Within ML-r2SCAN, a dilute solid solution of manganese in Se (P6_3/mmc) is found to have a heat of solution from its element of -1.31 eV.

A dilute Sn solute in Au (Fm-3m) was studied in ML-r2SCAN, where its heat of solution from its element equals 0.10 eV.